According to ML-r2SCAN, amorphous Ga-Fe-As alloy (39 at.% Fe and 7 at.% As, balance Ga) (remark: a learned potential made the glass; the modulus is about 15% above a fully relaxed glass's) has an elastic modulus of 96 GPa.

According to ML-r2SCAN, tetragonal BeCo$_{6}$Ni$_{2}$ (#123) has a bulk modulus B$_{0}$ of 202 GPa.

According to ML-r2SCAN+rVV10, Os(0001) on B-ended ReB2(0001) (rhenium diboride structure) (remark: this method failed a lab check) has a work of separation of 4.01 J/m².

At the ML-LDA level, orthorhombic Mn$_{5}$Si$_{2}$V (#71) shows a bulk modulus B$_{0}$ of 254 GPa.

According to ML-r2SCAN, a film of crystalline ZrAlN$_{2}$ on a-Al$_{2}$O$_{3}$, with 7 interfacial O atoms per nm² (remark: a learned potential made the glass) has an unrelaxed W$_{ad}$ of 4.40 J/m².

According to ML-r2SCAN, Os4ZnAl6Si (P21) has an effective mass of holes of 0.63 m_0.

According to ML-r2SCAN, tetragonal Au$_{3}$Ta (#129) has an intraband plasma frequency of 5.94 eV.

According to ML-HSE06 + SOC, the junction between Mg$_{0.4375}$Zn$_{0.5625}$S and Cd$_{0.6875}$Zn$_{0.3125}$S on a (001) Si$_{0.75}$Ge$_{0.25}$ substrate (remark: this method failed a lab check) has a valence band offset ΔE$_{v}$ (positive if lower in Zn$_{0.3125}$Cd$_{0.6875}$S) of -0.41 eV.

According to ML-r2SCAN+rVV10 with HSE06 band edges, the I4/mcm CuAl$_{2}$(211)/Fd$\bar{3}$m ZnGa$_{2}$O$_{4}$(110) interface (remark: this method failed a lab check) has a φ$_{Bn}$ of 0.44 eV.

According to ML-r2SCAN+rVV10 with HSE06 band edges, Re(0001) on a rock salt-type LiF(110) substrate has a φ$_{Bn}$ of 6.04 eV.

At the ML-r2SCAN+rVV10 level, amorphous Ti60Y34Zr6 oxide (remark: a learned potential made the glass) shows a volumetric mass density of 4.54 g/cc.

According to ML-r2SCAN, triclinic NbScZr$_{3}$ (#2) has a formation enthalpy of 0.08 eV per atom.